Approximate values from a learned model for real and hypothetical materials (not first-principles results):

With ML-r2SCAN, we obtain for the (301) facet of HfVTc (Imma, orthorhombic) a surface energy per unit area of 3.0 J m-2. Calculations on monoclinic MnWO3(010) surface (P21/c, no. 14) (from the bulk band edges) with ML-r2SCAN+U yield an ionization potential of 4.6 eV. With ML-r2SCAN+rVV10 with HSE06 band edges, we obtain for the Bi(0001)/single-layer GeSe junction (remark: this method failed a lab check) a φ<sub>Bn</sub> of 1.0 eV. Calculations on Ca<sub>2</sub>ZnCdSe<sub>4</sub> (I-42m, tetragonal) with ML-r2SCAN+rVV10 yield an estimated E<sub>g</sub> of 2.1 eV. With ML-HSE06 + SOC, we obtain for the interface of Ga<sub>0.8125</sub>Al<sub>0.1875</sub>Sb with GaSb<sub>0.9375</sub>As<sub>0.0625</sub>, coherently strained to (110)-oriented GaSb (remark: this method failed a lab check) a conduction band discontinuity ΔE<sub>c</sub> (positive if higher in GaAs<sub>0.0625</sub>Sb<sub>0.9375</sub>) of -0.3 eV. Calculations on the interface of GaSb with In<sub>0.1875</sub>Al<sub>0.0625</sub>Ga<sub>0.75</sub>N, coherently strained to (10−10)-oriented GaN with ML-HSE06 + SOC (remark: this method failed a lab check) yield a conduction band discontinuity ΔE<sub>c</sub> (positive if higher in In<sub>0.1875</sub>Al<sub>0.0625</sub>Ga<sub>0.75</sub>N) of -0.2 eV. Calculations on BaSrYNbO6 (P42/n) with ML-r2SCAN yield an effective mass of electrons of 0.8 m₀. Calculations on the (110) facet of Mg<sub>40</sub>CdZn<sub>7</sub>N<sub>32</sub> (Imm2, orthorhombic) with ML-r2SCAN+rVV10 yield an ionization potential of 3.7 eV. With ML-r2SCAN, we obtain for YZr<sub>2</sub>VO<sub>8</sub> (I-42m, tetragonal) (at 300 K) a κ<sub>lat</sub> without phonon-isotope scattering of 3 W m-1 K-1. With ML-r2SCAN+rVV10 with HSE06 band edges, we obtain for Si<sub>Zn</sub> in La<sub>3</sub>ZnSiSe<sub>7</sub> (P6<sub>3</sub>, hexagonal) (in the growth that favours it most) (remark: further charges may be stable) a midgap formation energy of 0.8 eV. With ML-r2SCAN+rVV10, we obtain for orthorhombic TiSi(110) on an orthorhombic Zr<sub>3</sub>AlN(021) substrate (remark: this method failed a lab check) an ideal work of separation of 3.1 J m-2. Calculations on amorphous YSiTiON (18.2 at.% Y, 15.9 at.% Si, 3.8 at.% Ti, 52.8 at.% O and 9.3 at.% N) with an ML model of a learned potential yield a density of 4.0 g/cm³. With ML-r2SCAN, we obtain for the (102) surface of LiTiBO4 (Pc) a surface energy per unit area of 0.8 J m-2. Calculations on SrZnOS (Cmcm, orthorhombic) with ML-r2SCAN yield a shear modulus μ of 41 GPa. Calculations on Li8Ca7Ga6O20 (Cm) (temperature: 300) with ML-r2SCAN yield a direction-averaged phonon thermal conductivity of the isotopically pure crystal at 300 K from the Boltzmann transport equation with r2SCAN of 3.1 W m-1 K-1. Calculations on ScNi<sub>2</sub>Al<sub>2</sub>Si (P6/mmm, hexagonal) with ML-r2SCAN yield a bulk modulus B of 137 GPa. Calculations on the (110) surface of BiPtTe (P213) with ML-RPBE yield an adsorption energy of OOH calculated with the RPBE functional of 3.9 eV. With ML-r2SCAN, we obtain for Ag3GaSnS5 (P21/c) a ΔH<sub>f</sub> of -0.4 eV atom⁻¹. With ML-HSE06, we obtain for Dy<sub>2</sub>ZnS<sub>4</sub> (Pnma, orthorhombic) (remark: 4f levels left out) an estimated E<sub>g</sub> of 3.4 eV. Calculations on Zn<sub>2</sub>Pt<sub>3</sub>Sn (P-3m1, trigonal) with ML-HSE06 yield an estimated E<sub>g</sub> of 0.0 eV. With ML-r2SCAN+rVV10 with HSE06 band edges, we obtain for tetragonal MoSi<sub>2</sub>(001) on top of trirutile ZnSb<sub>2</sub>O<sub>6</sub>(100) (remark: this method failed a lab check) a φ<sub>Bn</sub> of -0.4 eV. With ML-r2SCAN, we obtain for CaY<sub>8</sub>Cd<sub>3</sub>F<sub>32</sub> (Cc, monoclinic) an effective mass of electrons of 0.8 m₀. With ML-HSE06, we obtain for amorphous TeScON (34.6 at.% Te, 3 at.% Sc, 39.9 at.% O and 22.5 at.% N) (remark: a learned potential made the glass) an estimated electronic gap counting tail states of 2.6 eV. Calculations on ZrGa<sub>12</sub> (Fm-3m, cubic) with ML-r2SCAN yield a bulk modulus B of 77 GPa. Calculations on a single-layer WS<sub>2</sub> channel with an a-Ga<sub>0.8</sub>Al<sub>0.2</sub>O<sub>1.5</sub> dielectric with ML-r2SCAN with hybrid band edges (remark: a learned potential made the glass; this method failed a lab check) yield a ΔE<sub>c</sub> (Ga<sub>0.8</sub>Al<sub>0.2</sub>O<sub>1.5</sub> relative to WS<sub>2</sub>) of 0.0 eV. With ML-r2SCAN+rVV10 with HSE06 band edges, we obtain for tetragonal ThOS(001)/rhombohedral LaAlO<sub>3</sub>(01-12) a valence band discontinuity ΔE<sub>v</sub> (positive if higher in ThOS) of 0.4 eV. With ML-r2SCAN+rVV10 with HSE06 band edges, we obtain for Fm-3m LuS(100) on P43212 Y2Ge2O7(001) (remark: this method failed a lab check) a φ<sub>Bn</sub> of 0.5 eV. Calculations on the (131) facet of Ru<sub>2</sub>AlB<sub>2</sub> (Cmmm, orthorhombic) with ML-r2SCAN yield a WF of 4.9 eV. Calculations on CdV<sub>2</sub>O<sub>6</sub> (P4<sub>2</sub>/mnm, tetragonal) (at 300 K) with ML-r2SCAN yield a κ<sub>lat</sub> without phonon-isotope scattering of 2.6 W m-1 K-1. Calculations on Vac<sub>Se</sub><sup>0</sup> in Cd<sub>3</sub>BeSe<sub>4</sub> (I-42m, tetragonal) (Se-rich) with ML-r2SCAN+rVV10 yield an E<sub>form</sub> of 2.8 eV. Calculations on the interface of Al<sub>0.1875</sub>Ga<sub>0.8125</sub>As<sub>0.3125</sub>P<sub>0.6875</sub> with Ga<sub>0.5625</sub>In<sub>0.4375</sub>P, coherently strained to (001)-oriented GaAs<sub>0.6875</sub>Sb<sub>0.3125</sub> with ML-HSE06 + SOC (remark: this method failed a lab check) yield a conduction band discontinuity ΔE<sub>c</sub> (positive if higher in In<sub>0.4375</sub>Ga<sub>0.5625</sub>P) of 0.0 eV. Calculations on amorphous SiO2/HfO2 with an oxide layer of 50% Al and 50% Rb with ML-r2SCAN (remark: a learned potential made the glass; this method failed a lab check; the HfO2 is largely crystalline) yield a threshold-voltage change (ΔV<sub>TH</sub>) of -1.02 V.